Estimated by a model fitted to DFT

Q: What does ML-r²SCAN+rVV10 give for Hf(0001) bonded to corundum-type Al2O3(11−20) (remark: this method failed a lab check: a work of adhesion's change between two substrates)?
A: The work of separation is 2.3 J/m².

Task: estimate the ML-r²SCAN+rVV10 result for cubic Ir(111) on body-centered cubic Na(110).
Answer: work of separation 1.88 J/m²

Task: estimate the ML-r²SCAN+rVV10 result for hexagonal Nb2AlC(0001) on hexagonal SrTa4O11(11-20) (remark: this method failed a lab check: work of separation).
Answer: work of separation 2.18 J/m²

Task: estimate the ML-r²SCAN+rVV10 result for Zr(0001) bonded to VN(001) (remark: this method has passed no lab check, and failed one on pairs that react).
Answer: work of separation 3.56 J/m²

Task: estimate the ML-r²SCAN+rVV10 result for rhombohedral Ba2NF(10-14) on cubic SrTiO3(110).
Answer: work of separation 1.1 J/m²

Q: What does ML-r²SCAN+rVV10 give for α-BaCu2Se2(100) on rhombohedral RbLuSe2(0001)?
A: The work of separation is 0.45 J/m².

Q: What does ML-r²SCAN+rVV10 give for V(110) bonded to CaF2(110) (remark: this method failed a lab check: a work of adhesion's change between two substrates)?
A: The work of separation is 0.7 J/m².

Task: estimate the ML-r²SCAN+rVV10 result for tetragonal TaAs(103) on A15 Nb3Te(110).
Answer: work of separation 3.54 J/m²

Task: estimate the ML-r²SCAN+rVV10 result for P-62m Pd2Si(0001) on P63/mmc WSe2(0001) (remark: this method failed a lab check: work of separation).
Answer: work of separation 0.91 J/m²

Q: What does ML-r²SCAN+rVV10 give for cubic TiN(100) on tetragonal Ni3P(110)?
A: The work of separation is 2.5 J/m².

Task: estimate the ML-r²SCAN+rVV10 result for cubic Ir(100) on hexagonal Zr5Al3C(10-10).
Answer: work of separation 6.15 J/m²

Q: What does ML-r²SCAN+rVV10 give for Fd-3m Bi2Ru2O7(110) on Pna21 LiB3O5(100) (remark: this method failed a lab check: work of separation)?
A: The work of separation is 1.36 J/m².